Provenance: each value below was estimated by a machine-learned model emulating the named method, and none was calculated or measured. Some random noise has been added.

Question: For Cr(110) deposited over O at 1/2 monolayer coverage on Zr-ended Zr2SnC(0001) (211 MAX structure) (remark: not checked against measurements), what is the interfacial work of separation in surrogate r2SCAN? Answer: 2.2 J/m².
Based on surrogate r2SCAN+rVV10, the relaxed work of separation (cost per unit area of detaching the film, with the impurity on the more favourable face) for Ag(111) on VSi2(11-21) (C40 structure) with O at an areal density of 5.7 nm^-2 trapped beneath the film (remark: this method has passed no lab check, and failed one on pairs that react) is estimated at 0.94 J/m².
Going by surrogate r2SCAN, the separation energy per unit area (after relaxation, impurity kept on the side that minimizes the energy) for the Tl(0001)/B-ended TaB2(0001) (aluminium diboride structure) interface after the addition of H at 10.8 atoms per nm² (remark: not checked against measurements) should be 0.3 J/m².
For a system consisting of the Pb(111)/Pb-ended PbTiO3(100) (tetragonal perovskite structure) junction incorporating O at a coverage of 1/2 ML (remark: this method failed a lab check: a work of adhesion's change between two substrates), the surrogate r2SCAN+rVV10 relaxed separation work is about 0.55 J/m².
In the case of Co(0001) on X2 oxyorthosilicate-type Y2SiO5(-111) with 2.6 atoms of H per square nanometre between them (remark: not checked against measurements), the work of separation after relaxation from surrogate r2SCAN is about 1.1 J/m².
For a layer of Ta(110) on a substrate of Ti2N(111) (anti-rutile structure) with Ti at a dose of 7.8e14 cm^-2 sandwiched between them (remark: this method has passed no lab check, and failed one on pairs that react), the surrogate r2SCAN+rVV10 relaxed work of adhesion is 3.3 J/m².
In surrogate r2SCAN+rVV10, the separation energy per unit area (after relaxation, impurity kept on the side that minimizes the energy) associated with Ir(111) on BaO-ended cubic perovskite-type BaSnO3(001) with S at 0.81 monolayer coverage trapped beneath the film (remark: this method failed a lab check: a work of adhesion's change between two substrates) is about 0.5 J/m2.
In this work, the relaxed adhesion energy (work per area to split the interface, minimized over which surface keeps the impurity) for the NiAl(110)/N-ended TaN(10-12) (tungsten carbide structure) interface after the addition of 7.3 atoms of Cl per square nanometre (remark: this method has passed no lab check, and failed one on pairs that react) at the surrogate r2SCAN+rVV10 level is 0.5 J/m².
For the work of separation after relaxation for the Pd(001)/MgO(110) (rock salt structure) interface after the addition of S at a coverage of 0.55 ML (remark: not checked against measurements), the surrogate r2SCAN value is 0.6 J/m2.
With the surrogate r2SCAN+rVV10 functional, the relaxed adhesion energy (work per area to split the interface, minimized over which surface keeps the impurity) for the Rh(001)/Ti2N(111) (anti-rutile structure) interface with P at a dose of 2.3e14 cm^-2 (remark: this method has passed no lab check, and failed one on pairs that react) works out to 4.0 J/m2.
